# Approximate values from a learned model for materials that may not exist

Calculations on Co48Si41B11 glass with ML-r2SCAN meta-GGA (remark: a learned potential made the glass) yield a ρ of 6.39 g/cm³.

Calculations on non-crystalline W67Fe19Zr14 with ML-r2SCAN meta-GGA (remark: a learned potential made the glass) yield a ρ of 15.04 g/cm³.

Calculations on Ge26As31Se43 glass with ML-r²SCAN+rVV10 (remark: a learned potential made the glass) yield a ρ of 4.50 g/cm³.

With ML-r²SCAN+rVV10, we obtain for 64.9SiO2·31.1Y2O3·4.1Li2O glass (remark: a learned potential made the glass) a ρ of 3.83 g/cm³.